Estimated by a model fitted to DFT

formula  space group  system  method  result
hexagonal La2O3  P-3m1  first-neighbour pair formed by C at a site normally held by O and substitutional C on the O site  surrogate HSE06  binding energy associated with C_O(+2) + C_O(+4) → C_O–C_O(+6) 1.92 eV
romarchite (SnO)  -  Cd on Sn's site next to N on O's site  ML-HSE06  charge-neutral pair binding energy 0.34 eV
h-BN  P63/mmc  I on N's site next to N on B's site  surrogate HSE06  association energy for I_N(0) + N_B(-1) → I_N–N_B(-1) 3.56 eV
monoclinic HfO2  P21/c  Mg on Hf's site next to Mn on Hf's site  ML-predicted HSE06  binding energy, neutral complex from neutral partners 0.74 eV
3C-SiC  -  N on the Si sublattice and the O_Si substitutional defect side by side  ML-estimated HSE06  binding energy of the complex formed via N_Si(+1) + O_Si(+2) → N_Si–O_Si(+3) 0.03 eV
rhombohedral LaAlO3  -  K occupying one Al site as a nearest neighbour of one Zn atom in place of a host La atom  ML-predicted HSE06  reaction energy gain for K_Al(-2) + Zn_La(-1) → K_Al–Zn_La(-3) 0.61 eV
monoclinic ZrO2  P21/c  In_Zr-Mn_i pair  ML-predicted HSE06  pair binding energy for a Fermi level at mid-gap 0.77 eV
β-Ga2O3  -  Mg on the Ga sublattice paired with substitutional Ag on the Ga site at nearest-neighbour distance  surrogate HSE06  energy gain upon Ag_Ga(0) + Mg_Ga(0) → Ag_Ga–Mg_Ga(0) 0.51 eV